monoclinic Y$_{8}$Mn$_{2}$Te$_{3}$Pd$_{3}$S$_{6}$ (Pm, no. 6) by ML-r2SCAN -> spin polarization ratio at the Fermi level -3 %
monoclinic Hf$_{5}$Ge$_{3}$Te (P2$_{1}$/c, no. 14) by ML-r2SCAN -> density 12 g/cc
trigonal Sn$_{2}$La$_{3}$ (P$\bar{3}$m1, no. 164) by ML-r2SCAN -> imaginary part of the dielectric constant due to interband transitions at 1.25 eV 21
monoclinic Ga$_{3}$RuMg$_{3}$ (C2/m, no. 12) by ML-r2SCAN -> A$_{U}$ 1.2
tetragonal Ba5CaLaMnIn5 (No. 123) by ML-r2SCAN -> degree of spin polarization of the current -1 %
triclinic Mn$_{5}$PtF$_{24}$ (P$\bar{1}$, no. 2) by ML-r2SCAN+rVV10 -> energy by which FM order is favored over the best competing order -3 meV per magnetic atom
tetragonal CoZr$_{4}$P (P4/mcc, no. 124) by ML-r2SCAN -> imaginary part of the dielectric constant due to interband transitions at 1.5 eV 29
orthorhombic Ni$_{2}$SbN$_{3}$ (Cmc2$_{1}$, no. 36), temp. 300 K by ML-r2SCAN -> C$_{v}$-weighted anharmonic phonon linewidth as % of frequency 0.9